* Ca<sub>2</sub>PdF<sub>6</sub> (C2/c): ML-DFT-r2SCAN effective mass of electrons 18 m0
* interface of GaAsSb (56.25% Sb) with AlAs (substrate: InP(001)): ML-HSE06+SOC (remark: this method failed a lab check) conduction-band offset (AlAs minus GaAs<sub>0.4375</sub>Sb<sub>0.5625</sub>) 0.1 eV
* bilayer Ta<sub>4</sub>Co<sub>2</sub>PdSe<sub>12</sub>: ML-r2SCAN+rVV10 (remark: this method failed a lab check) work of adhesion 0.34 J/m^2
* Ni<sub>2</sub>MoO<sub>6</sub> (Pbcn): ML-r2SCAN+U formation enthalpy -1.4 eV atom⁻¹
* interface of BiGaO<sub>3</sub> with KNbO<sub>3</sub> (substrate: PbSnO<sub>3</sub>(001)): an ML model of a dielectric-dependent hybrid+SOC (remark: this method failed a lab check) valence-band offset (BiGaO<sub>3</sub> minus KNbO<sub>3</sub>) 0.5 eV
* a-Hf<sub>0.46</sub>Al<sub>0.31</sub>Si<sub>0.23</sub>O<sub>0.828</sub>N<sub>0.678</sub>: ML-r2SCAN+rVV10 (remark: a learned potential made the glass) volumetric mass density 6.6 g/cm^3
* ScNiGa<sub>2</sub> on top of GaSb (110): ML-DFT-r2SCAN areal energy density of the interface 0.7 J/m^2
* Ge<sub>3</sub>ThO<sub>8</sub> (P3<sub>2</sub>21): ML-DFT-HSE06 predicted energy gap 5.8 eV
* Ta2Ir2GeSi (P-4m2): ML-TASK predicted energy gap 1.1 eV
* La<sub>2</sub>YAgO<sub>5</sub> (Cmc2<sub>1</sub>): ML-DFT-r2SCAN predicted energy gap 2.3 eV
* KNbO<sub>3</sub> (P2/c), vacant potassium site (Vac<sub>K</sub>): ML-r2SCAN with HSE06 band edges (remark: further charges may be stable) (1−/0) charge transition level above the VBM 1.2 eV
* Cs2NaAl3F12 (R-3m), Na vacancy: ML-DFT-HSE06 (remark: further charges may be stable) (1−/0) charge transition level above the VBM 1.5 eV
* Nd2(SO4)3 (I41/acd), (101) surface, from the bulk band edges: ML-DFT-r2SCAN (remark: 4f levels left out) valence band maximum below the vacuum level 7.6 eV
* Cu<sub>7</sub>AuNa<sub>8</sub>Te<sub>16</sub> (I-4): ML-HSEsol predicted energy gap 0.0 eV
* A15 Cr, dilute Si dopant: ML-DFT-r2SCAN heat of solution with respect to the pure elemental solute -0.6 eV
* a-Ge<sub>14</sub>Sb<sub>27</sub>S<sub>59</sub>: ML-r2SCAN+rVV10 (remark: a learned potential made the glass) volumetric mass density 3.7 g/cm^3